# Neural-network predictions for real and hypothetical materials

## lithium thallium protactinium sulfide LiTl2PaS4 (P2/m)
ML-r2SCAN+rVV10 results
hole mass: 0.62 m_0

## Cu[B(OH)4]Cl (P4/n), (001) surface, from the bulk band edges
ML-HSE06 results
IP: 7.90 eV

## lanthanum nickel silicide LaNi9Si2 (I41/amd), (213) facet
ML-r2SCAN results
vacuum work function: 4.10 eV

## hafnium iron cobalt boride HfFeCo2B (I-4m2), (110) facet
ML-PBEsol results
vacuum work function: 4.35 eV

## Na2LaYTe2W2O16 (P-1)
ML-r2SCAN results
hole mass: 9.2 m_0

## amorphous SbTeSe (atomic ratio Sb:Te:Se = 17:52:31)
ML-r2SCAN with HSE06's shift results
remark: a learned potential made the glass; this method failed a lab check
estimated Tauc-plot optical bandgap: 0.66 eV

## InxGa1−xP (x = 0.125)/AlxGa1−xP (x = 0.25) heterojunction grown on GaP(001)
ML-HSE06+SOC results
remark: this method failed a lab check
valence band offset ΔEv (positive if lower in the second layer): 0.22 eV

## Mn-Pt-Zn compound Mn3Pt12Zn (P4/mmm)
ML-r2SCAN results
plasma frequency ωp: 4.93 eV

## nickel palladium arsenide NiPdAs (P-62m), (21-30) facet
ML-RPBE results
*CO adsorption energy ΔE from RPBE: -1.11 eV

## Ag4SbTe2 (C2)
ML-r2SCAN+rVV10, from the Fermi surface results
average plasma frequency ωp: 2.40 eV

## P63/mmc Hf(10-10) on Fm-3m PbS(100), fit 3
ML-r2SCAN+rVV10 with HSE06 band edges results
remark: this method failed a lab check
n-SBH: 0.07 eV

## ZrYAl glass (atomic ratio Zr:Y:Al = 73:15:12)
ML-r2SCAN results
remark: a learned potential made the glass
energy of formation: 0.03 eV atom⁻¹